Approximate values: calculated results with some random noise added.

For the metastable charge-state transition level (+3/+2) referenced to the VBM for the P_N–Gaᵢ complex in wurtzite gallium nitride, the approximate DFT-r2SCAN value is 1.5 eV.
For the Si₀.₅Ge₀.₅/Ge(001) heterojunction with an interfacial Ge or Si atom replaced by C (1.55×10¹⁴ per cm²) (remark: the alloy is an ordered stand-in), we find the approximate DFT-HSE06 band line-up shift (Si₀.₅Ge₀.₅ minus Ge) to be 0.0 eV.
Checked the approximate DFT-HSE06 metastable charge-state transition level (+2/+1) referenced to the VBM for the Hᵢ–Hᵢ complex in cubic yttrium oxide (Ia3̄, cubic) and got 4.34 eV.
The barrier height for electrons going from Ca₄Bi₂O to BaNiO₃ for anti-K2NiF4-type Ca₄Bi₂O(001) covered by hexagonal BaNiO₃(112̄0), according to approximate r²SCAN+rVV10 with HSE06 band edges, is -0.6 eV.
At the approximate r²SCAN+rVV10 with HSE06 band edges level, the barrier height for electrons going from SnS₂ to HfSe₃ for monolayer HfSe₃ stacked on monolayer SnS₂ is about 0.35 eV.
Property: p-type Schottky barrier; system: a Rh₃Se₈/ZnSe(001) Schottky contact (remark: this method failed its lab check); approximate r²SCAN with HSE06 band edges value: 0.59 eV.
Note on orthorhombic ScAlN₂(010) [wurtzite (10-10)] covered by pyrite-type PtAs₂(110): barrier height for electrons going from ScAlN₂ to PtAs₂ with approximate r²SCAN+rVV10 with HSE06 band edges is -1.2 eV.
For the minimum segregation energy for La dissolved in Pd at 800 K, the approximate DFT-r2SCAN value is -1.01 eV.
With approximate DFT-HSE06, the interface segregation energy E_seg with respect to bulk Ge for interstitial Na at the Ge/Si(110) interface (1.59×10¹⁴ per cm²) is 0.00 eV.
In the case of B in place of Ge or Si at the interface of Si0.75Ge0.25 on Si(001) (1.69×10¹⁴ per cm²) (remark: the alloy is an ordered stand-in), the energy on the substitutional site in the interior of Si relative to the main interface site from approximate DFT-HSE06 is about 0.1 eV.
Checked the approximate DFT-HSE06 binding energy E_b (energy cost of separating the pair) for (C_O-La_Hf)× formed from C_O• + La_Hf′ for C on O's site next to La on Hf's site in HfO2 (Pca21) and got 1.08 eV.
For WTe2 on HfS2 (remark: unreliable, as it has next to no gap; this method failed a lab check: barrier for holes), the barrier height for holes going from HfS₂ to WTe₂ at the approximate r²SCAN+rVV10 with HSE06 band edges level of theory is -2.4 eV.
If approximate r²SCAN+rVV10 with HSE06 band edges is used for C2/c Ta2O5(100) on R-3m RbYS2(10-14), the resulting barrier height for holes going from Ta₂O₅ to RbYS₂ is -3.0 eV.
With approximate DFT-HSE06, the charge-state transition level (0/-1) referenced to the VBM for the C_Si–Zr_Si complex in low quartz (silica) is about 6.03 eV.
In approximate r²SCAN+rVV10 with HSE06 band edges, the barrier height for holes going from WTeSe to PtTeSe associated with monolayer PtTeSe stacked on monolayer WTeSe (remark: this method failed a lab check: barrier for holes) is 0.22 eV.
Checked the approximate r²SCAN (VASP, relaxed) segregation energy ΔE_seg vs. bulk for sample 2 of the contact of amorphous Zr₀.₅₀Si₀.₅₀ on silicon with Si replaced by Sb at plane 4, site 1 (4 Si neighbours) and got -0.5 eV.
Result for the GaP/Si(001) heterojunction with Tl replacing an interfacial Si atom (1.69×10¹⁴ per cm²), approximate DFT-HSE06 level, interface segregation energy E_seg with respect to bulk Si: -0.64 eV.
